Machine-learning estimates for real and hypothetical materials (not simulated directly)

We ran ML-r²SCAN on glassy Si0.67Mg0.33O1.67 (remark: a learned potential made the glass) and found that its formation energy is -2.91 eV/atom.
We ran ML-r2SCAN+rVV10 on WC-type MoP(0001)/orthorhombic RuAs2(001) (remark: this method failed a lab check) and found that its work of separation is 4.18 J/m².
When Si1−xGex (x = 0.59375)/ZnS1−xTex (x = 0.5625) grown on InP(001) is calculated with ML-HSE06 + spin-orbit coupling (remark: this method failed a lab check), the electron barrier from the first layer into the second is 0.70 eV.
When a Te vacancy in Gd6In4TeSe2S12 (I41md, #109) (defect formation energy minimized over growth conditions) is calculated with ML-r2SCAN with HSE06 band edges (remark: further charges may be stable), the formation energy with Fermi level in mid gap is 1.10 eV.
We ran ML-r²SCAN on TiPd8Sb2 (Immm) and found that its formation energy is -0.48 eV per atom.
We ran ML-r2SCAN on a learned potential's paths on N migration by the vacancy mechanism in Al2Fe3Co3N8 (Pm-3m) (path: the easiest) and found that its migration barrier is 1.69 eV.
When Y5OGa4 (P4/mmm, #123) is calculated with ML-r²SCAN, the plasma frequency is 3.22 eV.
We ran ML-r²SCAN on glassy La0.59Si0.41O1.71 (remark: a learned potential made the glass) and found that its formation energy is -3.44 eV/atom.